Cs2GaPO4 (Pmn21); ML-r2SCAN; bulk elastic modulus 29 GPa
trigonal HfS2(0001)/orthorhombic NaAlF4(010); ML-r²SCAN+rVV10 (remark: this method failed a lab check); ideal work of separation 0.2 J m⁻²